Mg$_3$CdSe$_4$ (space group Pmn2$_1$, #31); ML-r²SCAN; electron effective mass 0.21 electron masses